# Estimates from a network trained on simulations for possibly hypothetical materials

Formula & Space group & Method & Surface energy [J/m2] \\
\hline
Fe$_4$Pt$_5$Zn(110) surface & P4/mmm & ML-r²SCAN & 1.96 \\